| Compound | Symmetry | Method | IR intensity of the most intense mode [km/mol] |
|---|---|---|---|
| orthorhombic Tl6Ba11P14 | Pnma, orthorhombic | ML-r2SCAN+rVV10 and r2SCAN | 1932 |
| monoclinic TlK2C2Br3Cl6 | P2_1, monoclinic | ML-r2SCAN+rVV10 and r2SCAN | 750 |
| SrZn2O3 | Cmc21 | ML-r²SCAN | 667 |
| rhombohedral Ge6PdSe2S5 | R3m, rhombohedral | ML-r2SCAN+rVV10 and r2SCAN | 2254 |
| AgBSeS | Fmm2 | ML-r²SCAN | 508 |
| TlMn(CO3)F | P-6c2 | ML-r2SCAN+U and HSE06 | 2739 |
| orthorhombic CdCa2As2 | Cmc2_1, orthorhombic | ML-r2SCAN+rVV10 and r2SCAN | 375 |
| tetragonal WHfKSe6 | P4_2nm, tetragonal | ML-r2SCAN+U and HSE06 | 436 |
| monoclinic BiTaY2Sr2Sb2O12 | P2_1, monoclinic | ML-r²SCAN | 1874 |
| LaGaTeO6 | P-31c | ML-r²SCAN | 1925 |
| monoclinic Ga4Tl3NaS8 | Pc, monoclinic | ML-r²SCAN | 562 |
| KCaMgH5 | Pnnm | ML-r²SCAN | 2541 |
| MnZn2O4 | Fd-3m | ML-r2SCAN+U and HSE06 | 3109 |
| SrMnTeO6 | P312 | ML-r2SCAN+U and HSE06 | 2738 |
| tetragonal Sr2Ba2P2S | I4/mmm, tetragonal | ML-r2SCAN+rVV10 and r2SCAN | 1110 |
| GeP4Se8 | F-43m | ML-r2SCAN+rVV10 and r2SCAN | 3698 |
| rhombohedral CeGeSr2O6 | R-3, rhombohedral | ML-r2SCAN+U and HSE06 | 3377 |
| orthorhombic AlCd3CuTe5 | C222_1, orthorhombic | ML-r2SCAN+rVV10 and r2SCAN | 349 |
| orthorhombic Sr2NaB3Te2S11 | Pnma, orthorhombic | ML-r2SCAN+rVV10 and r2SCAN | 1313 |
| cubic Sn3Sc3K4O12Br | P-43n, cubic | ML-r²SCAN | 6384 |
| rhombohedral Bi3Fe10Zn2AsO24 | R3, rhombohedral | ML-r2SCAN+U and HSE06 | 5406 |
| orthorhombic SnNb2As2O11 | P2_12_12_1, orthorhombic | ML-r²SCAN | 2565 |
| orthorhombic Gd3SiON3H2 | Cmc2_1, orthorhombic | ML-r²SCAN | 1859 |
| trigonal MoFeCsO5 | P3_121, trigonal | ML-r2SCAN and HSE06 | 2631 |
| CaAs2O4 | C2/m | ML-r2SCAN+rVV10 and r2SCAN | 1377 |
| KFeH4As4O14 | P-1 | ML-r2SCAN+U+rVV10 and HSE06 | 5386 |
| orthorhombic ScMg3N3 | Ima2, orthorhombic | ML-r²SCAN | 1421 |
| orthorhombic ZnCaBaAs2 | Cmc2_1, orthorhombic | ML-r2SCAN+rVV10 and r2SCAN | 379 |
| triclinic CoThLa2N4 | P1, triclinic | ML-r²SCAN | 2103 |
| hexagonal Nb2Rb3Br9 | P6_3/mmc, hexagonal | ML-r2SCAN+U+rVV10 and HSE06 | 379 |
| monoclinic PaBiBa2O6 | C2/m, monoclinic | ML-r²SCAN | 2255 |
| trigonal BaHgC2O6 | P321, trigonal | ML-r²SCAN | 4371 |